# Estimates from a network trained on simulations for known or invented materials (not first-principles results)

In(001) (I4/mmm)/RbNdS₂(101̄4) (R3̄m) / ML-r2SCAN+rVV10 with HSE06 band edges (remark: this method failed a lab check; 4f levels left out) / electron barrier 0.78 eV
FePd(100) (P4/mmm)/LaAlO₃(110) (Pm3̄m) / ML-r2SCAN+rVV10 with HSE06 band edges (remark: this method failed a lab check) / electron barrier 0.92 eV